Crystal & Space group & Theory & d ln M/d ln V \\
\hline
Ni$_{3}$GeSe$_{4}$ & C2, monoclinic & ML-r2SCAN meta-GGA & 2.05 \\
CrCoCd$_{14}$O$_{16}$ & Pmmm, orthorhombic & ML-r²SCAN+U & 0.11 \\
SnCu$_{3}$O$_{6}$ & R$\bar{3}$, rhombohedral & ML-r2SCAN meta-GGA & 0.12 \\
Ba2MnIr3Ge4 & P-4m2 & ML-r2SCAN meta-GGA & 0.54 \\
GaCu$_{2}$Ce$_{2}$ & R3c, rhombohedral & ML-r2SCAN meta-GGA & 1.09 \\
PdNi$_{4}$TaCa & Cmcm, orthorhombic & ML-r2SCAN meta-GGA & 4.62 \\
Mg2MnB4Mo & Cmc21 & ML-r2SCAN meta-GGA & 1.46 \\
Fe$_{3}$La$_{2}$Ge & P6$_{3}$/mmc, hexagonal & ML-r2SCAN meta-GGA & 0.84 \\
Fe$_{4}$O$_{3}$F$_{9}$ & P1, triclinic & ML-r²SCAN+U & 0.03 \\
BiFeF & Pc, monoclinic & ML-r²SCAN+rVV10 & 0.16 \\
K3Ce(NO4)2 & P21/m & ML-r²SCAN+U & 0.02 \\
Mn2Fe3C(PO4)6 & P1 & ML-r²SCAN+U & 0.19 \\
Sr2Pb2EuMg3O8 & P4/mmm & ML-r2SCAN meta-GGA & 0.08 \\
RuPt3Al2 & P4/mmm & ML-r2SCAN meta-GGA & 4.68 \\
Co$_{3}$Ga$_{7}$Mg$_{8}$Ca$_{3}$Sr & C2/m, monoclinic & ML-r2SCAN meta-GGA & 1.18 \\
V$_{2}$Mn$_{2}$O & P4/mmm, tetragonal & ML-r2SCAN meta-GGA & 1.11 \\